Formula  Symmetry  System  Method  Remark  Result
zinc cadmium telluride ZnCdTe₂  Pmn2₁, #31  (100) facet, from the bulk band edges  ML-r²SCAN+rVV10  -  ionization potential 5.38 eV
magnesium cadmium mercury sulfide Mg₂CdHgS₄  I4̄2m, #121  Mg-on-Hg antisite, in the growth that favours it most  ML-r²SCAN with HSE06 band edges  further charges may be stable  formation energy with Fermi level in mid gap -0.05 eV
Pa3̄ PdAs₂(110)/I4̄ ZnAl₂Se₄(100) stack  -  -  ML-r²SCAN+rVV10  this method failed a lab check  work of separation 0.63 J/m²
amorphous Si65B35 oxynitride with 21% N  -  -  ML-r²SCAN+rVV10  a learned potential made the glass  Young's modulus 72 GPa
amorphous Ni70Pd15N9P6  -  -  ML-DFT-r2SCAN  a learned potential made the glass  density 8.89 g/cm³
interface of KTaO₃ with AgTaO₃, strained to NdScO₃ (001)  -  -  an ML model of a dielectric-dependent hybrid + spin-orbit coupling  this method failed a lab check  hole barrier from the first layer into the second -0.61 eV
P2₁3 PdGa(110)/Fm3̄m YN(100)  -  -  ML-r²SCAN+rVV10 with HSE06 band edges  this method failed a lab check  electron barrier -0.07 eV
TiPt3 on Si(001)  -  -  ML-r²SCAN with HSE06 band edges  this method failed a lab check  electron barrier 0.61 eV
amorphous SiO₂/HfO₂ gate stack with 10.9×10¹⁴ cations/cm² in its 50% Pd–50% Ca oxide dipole layer  -  -  ML-DFT-r2SCAN  a learned potential made the glass; this method failed a lab check; the HfO2 is largely crystalline  threshold shift -0.692 V
NeAlP₃  R3̄m, #166  (0001) facet  an ML model of the study of adsorption in HSE06+D4 (starting from r²SCAN's structures)  -  adsorption energy of CO by HSE06+D4 -0.28 eV
barium silver scandium selenide BaAgScSe₃  P2₁/m, #11  Ba-site La  ML-r²SCAN+rVV10 with HSE06 band edges  further charges may be stable  transition level above valence band (+1/0) 1.40 eV
Fm3̄m NdS(100)/I4/mmm Ba₂ZnN₂(001)  -  -  ML-r²SCAN+rVV10 with HSE06 band edges  this method failed a lab check; 4f levels left out  electron barrier 0.02 eV
scandium palladium germanide ScPd₂Ge  Fm3̄m, #225  -  ML-DFT-r2SCAN  -  shear modulus 21.2 GPa
AlAs0.125Sb0.875/InAs on AlSb(001)  -  -  ML-HSE06 + spin-orbit coupling  this method failed a lab check  hole barrier from the first layer into the second 0.09 eV
AsPSe₃  C2/c, #15  pair of Se_As and As_Se antisite defects, charge: 0  ML-r²SCAN+rVV10  -  energy to exchange two nearby atoms 1.63 eV
R3̄c IrF₃(101̄1)/R3̄m KHoS₂(101̄4) stack  -  -  ML-r²SCAN+rVV10  this method failed a lab check  work of separation 1.83 J/m²
Zn₂TeSe  R3m, #160  Zn-site Al  ML-r²SCAN+rVV10 with HSE06 band edges  further charges may be stable  transition level above valence band (+1/0) 1.52 eV
scandium nitride Sc₈N₇  Fm3̄m, #225  neutral N-site vacancy, N-rich  ML-DFT-r2SCAN  -  formation energy 4.46 eV
lithium iridium oxide Li₃IrO₄  C2/m, #12  -  ML-DFT-r2SCAN  -  estimated band gap 0.71 eV
CaCrO₄ (calcium chromate)  P2₁/c, #14  -  ML-DFT-r2SCAN  -  electronic permittivity 3.58
strontium ruthenium silver phosphide SrRuAgP  Cm, #8  -  ML-DFT-r2SCAN  -  formation energy -0.65 eV/atom
Eu2Ge2Te5  Pmmn  -  ML-DFT-HSE06  -  estimated band gap 0.05 eV
interface of Ba₀.₅Pb₀.₅Hf₀.₅Ti₀.₅O₃ with Sr₀.₅Ba₀.₅ZrO₃, strained to LaInO₃ (001)  -  -  an ML model of a dielectric-dependent hybrid + spin-orbit coupling  this method failed a lab check  hole barrier from the first layer into the second 0.91 eV
amorphous W₁₂Si₆₃Te₂₅ (at.%)  -  -  ML-r²SCAN+rVV10  a learned potential made the glass  formation energy 0.16 eV/atom
CaLuCo2O6  P4/mmm  -  ML-DFT-PBEsol  -  resistivity at 300 K 34.2 μΩ cm
amorphous Si₀.₅₇Ta₀.₃₈Y₀.₀₅O₁.₄₁₈N₀.₄₉₈  -  -  an ML model of a learned potential  -  density 4.71 g/cm³
Sr3In2SnSi  Imm2  -  ML-DFT-r2SCAN  -  formation energy -0.61 eV/atom
CaBiS₂N₂F₇  P1̄, #2  -  ML-HSE06+D3  -  formation energy -1.94 eV/atom
Al₂SiGeP₂  C2/c, #15  (111̄) facet, from the bulk band edges  ML-DFT-r2SCAN  -  ionization potential 5.32 eV
Fd3̄m C(111)/R3̄m CuGaO₂(011̄2) junction  -  -  ML-r²SCAN+rVV10 with HSE06 band edges  -  valence offset (film less substrate) 0.16 eV
HfOs in contact with Ga₂AsSb(110)  -  -  ML-r²SCAN with HSE06 band edges  this method failed a lab check  electron barrier -0.01 eV
Ag(111)/monolayer MoSe₂ junction  -  -  ML-r²SCAN+rVV10  -  unrelaxed work of separation 0.71 J/m²